Estimated by a model fitted to DFT

Calculations on magnesium incorporated on the silicon sublattice next to an interstitial fluorine atom in 4H-silicon carbide with ML-predicted DFT-HSE06 (remark: shallow levels aren't counted) yield a transition level below conduction band (0/-1) of 2.14 eV.
Calculations on titanium incorporated on the hafnium sublattice next to an interstitial hydrogen atom in monoclinic hafnia with estimated DFT-HSE06 (remark: shallow levels aren't counted) yield a transition level above valence band (-2/-3) of 5.58 eV.